Rough figures, taken from calculations and perturbed at random

We ran approximate DFT-HSE06 on the Li_Ga-Zn_Ga associate in GaN (remark: the host may rearrange around Li_Ga–Zn_Ga(0)) and found that its binding energy (positive if they attract) (Li_Ga(0) + Zn_Ga(0) → Li_Ga–Zn_Ga(0)) is 0.89 eV. When interstitial bromine diffusion in BN in P6_3/mmc (hexagonal, q=-1) is calculated with approximate DFT-HSE06, the migration barrier (within the (0 0 1) plane) is 0.07 eV. We ran approximate DFT-HSE06 on the N_i defect in AlN and found that its transition level below conduction band (0/-1) is 3.31 eV. We ran approximate DFT-HSE06 on the Sc_Zr-Sc_Zr associate in monoclinic ZrO2 in P2_1/c and found that its transition level above valence band (0/-2) is 1.57 eV. We ran approximate DFT-HSE06 on In on Hf's site next to Ti on Hf's site in monoclinic HfO2 in P21/c (remark: the host may rearrange around In_Hf–Ti_Hf(+1); the host may rearrange around In_Hf(+1)) and found that its binding energy (positive if they attract) (Fermi level at the host's own trapped hole's level) is -0.21 eV. We ran approximate DFT-HSE06 on the Sn_In-V_In associate in InP (remark: Sn_In–v_In can rearrange into a lower defect; v_In can rearrange into a lower defect) and found that its binding energy (positive if they attract) (Sn_In(+1) + v_In(-3) → Sn_In–v_In(-2)) is 1.03 eV. When the La_Al-Y_Al associate in sapphire (Al2O3) is calculated with approximate DFT-HSE06, the transition level above valence band (+1/0) is 1.14 eV. We ran approximate DFT-HSE06 on the Sc_Hf-Y_Hf associate in ordered Hf0.5Zr0.5O2 in Pc (ordered alloy structure) and found that its transition level above valence band (0/-2) is 0.84 eV. When the B_Si-Sc_Si associate in 4H-SiC in P6_3mc is calculated with approximate DFT-HSE06, the transition level above valence band (-1/-2) is 0.92 eV. When interstitial carbon diffusion in TiO2 in I4_1/amd (anatase, q=+4) is calculated with approximate DFT-r2SCAN, the migration barrier (in all three dimensions) is 0.6 eV. When the P_Si defect in beta-Si3N4 in P6_3/m is calculated with approximate DFT-HSE06, the transition level above valence band (+1/-1) is 4.07 eV. When the Si_Ga-O_i associate in ZnGaInO4 in P2/m (ordered alloy structure) is calculated with approximate DFT-HSE06, the binding energy (positive if they attract) (between neutral defects) is 0.76 eV. When the Mo_In-F_i associate in c-In2O3 is calculated with approximate DFT-HSE06 (remark: F_i can rearrange into a lower defect), the binding energy (positive if they attract) (Mo_In(+2) + F_i(-1) → Mo_In–F_i(+1)) is 1.01 eV. When the Bi_Ge-Bi_Ge associate in Ge is calculated with approximate DFT-HSE06, the transition level above valence band (+2/0) is 0.46 eV. When the N_Si-C_i associate in Si is calculated with approximate DFT-HSE06, the transition level above valence band (0/-1) is 1.47 eV. We ran approximate DFT-HSE06 on Mg on Ga's site next to interstitial H in zinc-blende GaAs in F-43m and found that its transition level above valence band (0/-2) is 0.95 eV.